Rough figures, taken from calculations and perturbed at random.

System: P for Si in the film (site 19, with 7 Ti and 2 Si as neighbours) at a contact of amorphous Ti0.50Si0.50 on Si, wide sample 5; functional: approximate HSE06 (VASP, unrelaxed); segregation energy from the bulk: -0.9 eV.
Approximate HSE06 hybrid DFT binding energy (positive if they attract) (between neutral defects) for a complex of a vacancy on the gallium sublattice and a substitutional beryllium impurity at the gallium site in CuAu-I ordered In0.5Ga0.5As (ordered arrangement of the alloy atoms) (remark: Be_Ga–v_Ga(0) can rearrange into a lower defect; the host may rearrange around Be_Ga–v_Ga(0); Be_Ga–v_Ga can rearrange into a lower defect; v_Ga can rearrange into a lower defect): 0.1 eV.
For a substitutional Sn impurity (Ge or Si site) at the Si0.5Ge0.5-on-Si(001) interface (impurity sheet density 1.69×10¹⁴ cm⁻²) (remark: the alloy is an ordered stand-in), the segregation energy (from the interior of Si) expected from approximate r2SCAN meta-GGA is about -0.06 eV.
Method: approximate HSE06 + spin-orbit coupling; property: electron barrier from the first layer into the second; structure: the junction between HgxMg1−xTe (x = 0.6875) and CdSe1−xTex (x = 0.875), (001) orientation, at the in-plane lattice constant of CdTe; value: about 0.6 eV.
